Predictions of a model fitted to DFT (not calculations):

Task: estimate the ML-DFT (r2SCAN) result for the point defect V_O^× in CaFe2O4-type BaLa2O4 (O-rich growth conditions).
Answer: defect formation energy 6.6 eV